Read every value below as a machine-learned estimate of what the stated method would give, not as a calculation or measurement. Some random noise has been added.

The entry for oxygen at an interstitial site at the interface between TaRu and SiGe(001) (remark: an idealized interface) records the ML-predicted r2SCAN best-site segregation energy (interface minus semiconductor interior) as about -1.5 eV.
ML-predicted r2SCAN puts the relaxed separation work (lower of the values for leaving the impurity on the film or on the substrate) for a film of Au(111) on Si-terminated La₂SiO₅(010) with 1/3 ML of chromium at the interface (remark: not checked against measurements) at 1.06 J m⁻².
Applied to sulfur at a site normally held by Ge at an interface site in the TiSi₂/Ge(001) stack (remark: an idealized interface), ML-predicted r2SCAN gives the minimum segregation energy (interface minus semiconductor interior, at the most favourable site) as -3.0 eV.
[ML-predicted HSE06] The E_b for neutral defects (energy released on pairing) for the Be_Si-As_Si complex in diamond cubic silicon (Fd-3m, No. 227) is 1.88 eV.
